Q: What does ML-DFT (r2SCAN) give for Ca7Y7Ge12 in P6/m?
A: The ω_p is 1.39 eV.

Q: What does ML-DFT (r2SCAN) give for Ge2NSc2Y2 in I4/mmm?
A: The ω_p is 2.37 eV.

Task: estimate the ML-DFT (r2SCAN) result for IrNb2Ru5 in Pbam.
Answer: ω_p 5.79 eV

Q: What does ML-DFT (r2SCAN) give for AlNbNi in Imma?
A: The ω_p is 3.25 eV.

Task: estimate the ML-DFT (r2SCAN) result for AuGe5Pd6 in Immm.
Answer: ω_p 4.90 eV

Q: What does ML-DFT (r2SCAN) give for La2Pt3Zn2 in C2/m?
A: The ω_p is 3.73 eV.

Task: estimate the ML-DFT (r2SCAN) result for Fe8La3Mn in R3m.
Answer: ω_p 2.29 eV

Task: estimate the ML-DFT (r2SCAN) result for Ge3La2Ni9Y16 in P1.
Answer: ω_p 1.29 eV

Task: estimate the ML-DFT (r2SCAN) result for AuPt3Zn2 in P4/mmm.
Answer: ω_p 7.10 eV

Task: estimate the ML-DFT (r2SCAN) result for AuHf2Zn in P2_1/m.
Answer: ω_p 3.76 eV

Q: What does ML-DFT (r2SCAN) give for Ag2Au3 in Cmcm?
A: The ω_p is 7.62 eV.

Q: What does ML-DFT (r2SCAN) give for Ge2La2Ni3 in Pmma?
A: The ω_p is 2.33 eV.

Q: What does ML-DFT (r2SCAN) give for Ba28CoGa7PbPd21 in Pmm2?
A: The ω_p is 1.43 eV.

Task: estimate the ML-r²SCAN+rVV10 result for Y8Si3Sn2Ge3 in Pm-3m.
Answer: ω_p 2.49 eV

Q: What does ML-DFT (r2SCAN) give for B4PtY in I4/mmm?
A: The ω_p is 2.77 eV.

Q: What does ML-DFT (r2SCAN) give for Pr2Re3Si5 in P-62m?
A: The ω_p is 2.06 eV.